Estimates from a network trained on simulations for materials that may not exist.

compound	space group	case	functional	remark	result
AgRu$_{2}$Sn	P6$_{3}$/mmc, No. 194	-	ML-r2SCAN	-	volume 17 Å^3/atom
NiRh$_{5}$	Pmmm, No. 47	-	ML-r2SCAN	-	quasi-static Q$_{LSPR}$ (−ε$_{1}$/ε$_{2}$) at 633 nm 1.0
HfPt$_{2}$Rh	P4/mmm, No. 123	-	ML-r2SCAN	-	mass density 18 g/cm3
Ba2Cu(PO4)2	C2/m	-	ML-r2SCAN shifted to the HSE06 gap	-	refractive index along the c axis at 589 nm 1.6
Nb3Ag	Fm-3m	-	ML-r2SCAN	-	mean imaginary part of the interband dielectric function from 800 to 2500 nm 60
CaO$_{6}$PbTi$_{2}$	Cmm2, No. 35	-	ML-r2SCAN shifted to the HSE06 gap	-	direct optical absorption onset E$_{onset}$ at 10 μm⁻¹ 4.4 eV
Ca$_{2}$Cd$_{3}$Se$_{4}$Te	Imm2, No. 44	-	ML-r2SCAN+rVV10	-	33 component of the elastic stiffness tensor in Voigt notation 61 GPa
Ag$_{2}$Ca$_{3}$Cr$_{4}$F$_{24}$	P-1, No. 2	-	ML-r2SCAN+rVV10 shifted to the HSE06 gap	-	Δn (long-wavelength limit) 0.24
GeHf$_{2}$O$_{8}$Ti	I-4, No. 82	(100) surface plane, from the bulk band edges	ML-HSE06	-	electron affinity χ 3.7 eV
AuSn(10-10) deposited on GdScO$_{3}$(100)	-	-	ML-r2SCAN+rVV10	-	shortest interatomic distance across the interface 2.1 angstrom
amorphous 81GeO$_{2}$-19Ta$_{2}$O$_{5}$ (mol%)	-	-	ML-r2SCAN+rVV10	a learned potential made the glass	mean bond length 1.83 angstrom
NbCoB2	P21/m	-	ML-r2SCAN	-	volume dependence of the magnetic moment, ∂ln m/∂ln V 6.4
Br$_{4}$H$_{4}$O$_{4}$Pb$_{3}$Si$_{4}$	Pbcn, No. 60	-	ML-r2SCAN+rVV10 shifted to the HSE06 gap	-	birefringence Δn at 589 nm 0.05
F$_{4}$Li	Fdd2, No. 43	-	ML-r2SCAN+U	-	modulus of elasticity 26 GPa
Cr2GeS4	Pnma	-	ML-r2SCAN+rVV10	-	vibrational Helmholtz free energy at 600 K -107 meV per atom
F$_{6}$PtRa	R-3m, No. 166	-	ML-r2SCAN+U	-	magnetization M 0.00 μB per atom
AtCdSb	P2$_{1}$/m, No. 11	-	ML-r2SCAN	-	vibrational Helmholtz free energy at 50 K 13 meV per atom
In$_{3}$Rh$_{3}$Sn	R-3m, No. 166	-	ML-r2SCAN	-	total DOS at the Fermi energy 0.50 per eV per atom
Ni$_{2}$PdZn	I4/mmm, No. 139	-	ML-r2SCAN	-	ε″ (interband, 3 eV) 10
Ca4Mg8ZnAu4	C2/m	-	ML-r2SCAN	-	ρ$_{0λ}$ along the best axis 13 ×10⁻¹⁶ Ω m²
Fe$_{2}$Mg$_{3}$Rh	P-3m1, No. 164	-	ML-r2SCAN	-	total DOS at the Fermi energy 0.51 per eV per atom
PS$_{2}$Sb$_{2}$	C2/m, No. 12	nitrogen incorporated on the sulfur sublattice (NS)	ML-DD-RSH-CAM	further charges may be stable	donor ionization energy (0/+) 1.0 eV
H$_{20}$N$_{26}$O$_{4}$	P-1, No. 2	-	ML-r2SCAN+rVV10	-	estimated rate of change of the minimum vertical gap with the natural logarithm of volume 0.5 eV
Co$_{4}$Si$_{4}$Tm	P4$_{2}$/nmc, No. 137	-	ML-r2SCAN	-	11 component of the elastic stiffness tensor in Voigt notation 333 GPa